At the ML-r2SCAN+rVV10 level, amorphous Si85K15 oxynitride with 59% N (remark: a learned potential made the glass) shows a Young's modulus of 129 GPa.